* hexagonal AlN in P63mc, Mn_N, at the defect's most favorable μ limit: ML-r2SCAN with HSE06 band edges (remark: further charges may be stable) formation energy with the Fermi level at midgap 4.78 eV